# Predictions of a model fitted to DFT for materials that may not exist (not calculations)

Compound & Space group & Case & Functional & Remark & Result \\
\hline
melt-quenched amorphous Nb0.67Y0.21Sn0.12O2.23 & - & - & ML-r²SCAN+rVV10 & a learned potential made the glass & formation energy -2.95 eV per atom \\
Hf6Ga2Fe9Sb2P2 & Cm & (22-1) surface & ML-r2SCAN & - & workfunction 4.08 eV \\
BiTaO4 & Pnna & P on Ta's site & an ML model of the study of a defect (r²SCAN, against HSE06's band edges) & further charges may be stable & mid-gap defect formation energy in the most favourable chemical-potential limit 1.34 eV \\
film of C49 HfGe2(010) on cubic antiperovskite Ca3PN(110) & - & - & ML-r²SCAN+rVV10 & this method failed a lab check & work of separation 1.36 J/m² \\
LaMgRh & Pnma & - & ML-PBEsol & - & ΔEf -0.54 eV per atom \\
CoTi4Se8 & C2/m & - & ML-HSE06 & - & predicted bandgap 0.00 eV \\
film of tetragonal Ni2B(110) on orthorhombic CrB(111) & - & - & ML-r²SCAN+rVV10 & this method failed a lab check & work of separation 4.72 J/m² \\
BeCr2PaO6(01-1) surface & P1 & from the bulk band edges & ML-r²SCAN+U & - & VBM depth below vacuum 4.63 eV \\
film of orthorhombic LaFeO3(100) on trigonal HfS2(0001) & - & - & ML-r²SCAN+rVV10 & this method failed a lab check & work of separation 0.43 J/m² \\
MgNi27Si26 & Pm-3m & - & ML-r2SCAN & - & compression modulus 184 GPa \\
CsTlCu2O2 & P-4 & - & ML-HSE06 & - & predicted bandgap 2.18 eV \\
crystalline HfTiC2 on amorphous HfO2 with 2 O/nm² between them & - & - & ML-r2SCAN & a learned potential made the glass & unrelaxed work of separation 3.90 J/m² \\
AgPtSbS2 & Cmc21 & antimony vacancy (v_Sb) diffusion, ion charge: 2, path: the easiest & ML-r²SCAN+rVV10 on a learned potential's paths & - & E_mig 1.30 eV \\
CsBi5Se8(20-1) surface & C2/m & - & ML-r2SCAN & - & VBM depth below vacuum 4.55 eV \\
C9H13NO5 & P-1 & - & ML-r2SCAN & - & shear modulus 6.6 GPa \\
Ca2In5Ag5 & Cmcm & - & ML-r2SCAN & - & Drude plasma frequency 4.37 eV \\
AgNbO3(110) surface & P4/mbm & from the bulk band edges & ML-HSE06 & - & VBM depth below vacuum 6.90 eV \\
melt-quenched amorphous Zr0.97Y0.03O1.985 & - & - & ML-r²SCAN+rVV10 & a learned potential made the glass & density 5.52 g/cm³ \\
TaIr3Ru6W2 & P312 & - & ML-r²SCAN+D4, from the Fermi surface & - & average plasma frequency 4.25 eV \\
Y2S3 & P-1 & - & ML-r²SCAN+rVV10 & without LO-TO splitting & ω_max(Γ) 331 cm-1 \\
MnSnWO6 & P-31c & - & ML-r²SCAN+U & without LO-TO splitting & ω_max(Γ) 777 cm-1 \\
LiCeZr2Mo9N16 & Cmcm & neutral missing nitrogen atom, nitrogen-rich environment & ML-r2SCAN & - & E_form 1.45 eV \\
Ca15Cu2Bi2As2S16 & P63/mmc & - & ML-r2SCAN & - & compression modulus 60 GPa \\
melt-quenched amorphous Hf0.45La0.35Ti0.2O1.825 & - & - & ML-r²SCAN+rVV10 & a learned potential made the glass & formation energy -3.70 eV per atom \\